Properties predicted by machine learning for possibly hypothetical materials (not simulated directly)

When a-Si₀.₃₈P₀.₃₅Bi₀.₂₇O₂.₀₄ is calculated with ML-r2SCAN with HSE06's shift (remark: a learned potential made the glass; this method failed a lab check), the estimated E_Tauc is 4.81 eV.